Estimates, from a fitted model

# ML-estimated lattice component of the thermal conductivity [W/m·K]; ML-estimated bulk modulus [gigapascals]
Al2P4Sr3: 2.03, 56
Ni5PZn: 6.5, 177
Mn12Pd2Rb3: 3.37, 45.5
CaMg1.8Cd0.2P2: 3.57, 58
PrTmIrO5: 3.99, 157
AuNiY: 3.44, 111
TmP2: 4.94, 90
RuS2Te: 9.5, 75
Cu0.95MnN0.1As0.9: 2.76, 77
AsIn5Mg2S3Te8: 0.88, 28.1
MgPdSn [F-43m, #216]: 3.97, 86
Mn5Si0.36B2P0.64 [I4/mcm, #140]: 12.7, 168
ScInAu: 4.60, 104
YbMg1.8Be0.2Sb2 [P-3m1]: 2.44, 43.3
ErSbCu0.15Ni0.85 [F-43m, #216]: 3.09, 95
MgTi(NiP)2: 5.4, 145